# Properties predicted by machine learning for materials that may not exist (not simulated directly)

[ML-r2SCAN+rVV10 with HSE06 band edges] Cr3C2(001)/rhombohedral Al2O3(01-12) interface (remark: this method failed a lab check): φ_Bn = 3.7 eV
[ML-r2SCAN+rVV10 with HSE06 band edges] ThTe(110)/BaO2(001) interface (remark: this method failed a lab check): φ_Bn = 1.5 eV